ML-r2SCAN+rVV10 gives the (100) facet of Ag₃SbSe₂O₂ in C2 (from the bulk band edges) an ionization potential of 5.63 eV. ML-r2SCAN+U gives the (2-1-19) facet of NiNaP₃O₉ in R3 (from the bulk band edges) an ionization potential of 8.46 eV. ML-HSE06 predicts that the (001) facet of Mo₁₁RuHf₆O₄₈ in Cm (from the bulk band edges) has an ionization potential of 8.72 eV. ML-r2SCAN+rVV10 predicts that the (101) facet of Bi₂Ca₂KCs in P4mm (from the bulk band edges) has an ionization potential of 2.89 eV. ML-r2SCAN+rVV10 predicts that the (0001) facet of Mg₂CaSb₂ in P-3m1 (from the bulk band edges) has an ionization potential of 3.75 eV. ML-r²SCAN predicts that the (210) surface of CdCu2S2 in Pnma (from the bulk band edges) has an ionization potential of 4.91 eV. ML-r²SCAN gives the (001) facet of ZnAg₂As₂O₇ in P4₂/mnm (from the bulk band edges) an ionization potential of 5.67 eV. ML-r2SCAN+rVV10 gives the (010) facet of SnAu₂MgS₄ in P2 (from the bulk band edges) an ionization potential of 6.14 eV.